Predictions of a model fitted to DFT for known or invented materials (not simulated directly):

ML-r²SCAN with HSE06's shift gives amorphous Ge53Si18Sb9Te20 (remark: a learned potential made the glass; this method failed a lab check) a predicted E_Tauc of 0.46 eV.
ML-r²SCAN with HSE06's shift gives amorphous Se-Te-Sb-As (26 at.% Te, 12 at.% Sb and 4 at.% As, balance Se) (remark: a learned potential made the glass; this method failed a lab check) a predicted E_Tauc of 0.90 eV.